At the ML-r2SCAN+rVV10 level, face-centered cubic Au(111)/orthorhombic Sr2Ge(001) (remark: this method failed a lab check) shows a work per unit area to separate the interface into two free surfaces of 1.8 J/m^2.
At the ML-r2SCAN+rVV10 level, orthorhombic Si2N2O(110)/cubic TiPtSn(100) (remark: this method failed a lab check) shows a work per unit area to separate the interface into two free surfaces of 1.7 J/m^2.
According to ML-r2SCAN+rVV10, hexagonal WC(11-20)/tetragonal Cu2ZnSiTe4(001) (remark: this method failed a lab check) has a work per unit area to separate the interface into two free surfaces of 1.9 J/m^2.
According to ML-r2SCAN+rVV10, orthorhombic Fe3Al2Si4(010)/monoclinic ZnV2O6(001) (remark: this method failed a lab check) has a work per unit area to separate the interface into two free surfaces of 2.2 J/m^2.
At the ML-r2SCAN+rVV10 level, Ia-3d Gd3Ga5O12(110) on F-43m CdSe(110) (remark: this method failed a lab check) shows a work per unit area to separate the interface into two free surfaces of 1.0 J/m^2.
According to ML-r2SCAN+rVV10, α-BaCu2Se2(001)/cubic Rb2SnCl6(111) (remark: this method failed a lab check) has a work per unit area to separate the interface into two free surfaces of 0.6 J/m^2.
According to ML-r2SCAN+rVV10, tetragonal Y2BiO2(101)/orthorhombic ZnSiN2(010) (remark: this method failed a lab check) has a work per unit area to separate the interface into two free surfaces of 1.6 J/m^2.
According to ML-r2SCAN+rVV10, cubic C(110)/monoclinic La2Si2O7(001) (remark: this method failed a lab check) has a work per unit area to separate the interface into two free surfaces of 1.2 J/m^2.
According to ML-r2SCAN+rVV10, P63mc MoN(10-10) on Fm-3m Pr(111), fit 3 (remark: this method failed a lab check) has a work per unit area to separate the interface into two free surfaces of 3.3 J/m^2.
According to ML-r2SCAN+rVV10, Fm-3m TbTe(100) on Pnma ScAlO3(100) (remark: this method failed a lab check) has a work per unit area to separate the interface into two free surfaces of 0.9 J/m^2.
At the ML-r2SCAN+rVV10 level, hexagonal Pt2B(10-10)/monoclinic LaTaO4(100), coincidence cell 2 (remark: this method failed a lab check) shows a work per unit area to separate the interface into two free surfaces of 1.3 J/m^2.
At the ML-r2SCAN+rVV10 level, P41212 Ti5Si4(001) on Pnnm In4Se3(010) (remark: this method failed a lab check) shows a work per unit area to separate the interface into two free surfaces of 1.6 J/m^2.